Machine-learning estimates, not calculations

## AgMg(110) on LaGaO3(120) (orthorhombic perovskite structure)
ML-r2SCAN+rVV10 results
remark: this method failed a lab check: a work of adhesion's change between two substrates
W_sep: 1.27 J/m2

## P6/mmm TiB2(0001) on Fd-3m YNi2(111)
ML-r2SCAN+rVV10 results
W_sep: 5.46 J/m2

## cubic YPt₂ (111) on a cubic CoSi₂ (110) substrate
ML-r2SCAN+rVV10 results
W_sep: 3.45 J/m2

## cubic PbSe (110) on a cubic PbS (100) substrate
ML-r2SCAN+rVV10 results
W_sep: 0.46 J/m2